ML-r2SCAN+rVV10 gives NaAcS2 (space group R-3m) a cohesive energy of 4.91 eV/atom.